EuGeO$_{3}$ in P2/m; ML-r²SCAN+U; estimated band gap 0.00 eV
SrGa$_{4}$Sn$_{2}$Ge in P4/mmm; ML-DFT-r2SCAN; estimated band gap 0.00 eV
Li$_{3}$GdP$_{2}$ in P$\bar{3}$m1; ML-DFT-r2SCAN; estimated band gap 0.56 eV
Y$_{2}$Ir$_{2}$Ag in Immm; ML-DFT-r2SCAN; estimated band gap 0.00 eV
BaIr$_{2}$O$_{5}$ in C2/m; ML-DFT-r2SCAN; estimated band gap 0.00 eV
KAcO2 in Ia-3d; ML-r²SCAN+rVV10; estimated band gap 3.03 eV
SeSc$_{2}$Ru$_{2}$ in P4/mbm; ML-DFT-r2SCAN; estimated band gap 0.00 eV
Er$_{6}$GaSb$_{5}$ in P$\bar{1}$; ML-r²SCAN+rVV10 (remark: 4f levels left out); estimated band gap 0.00 eV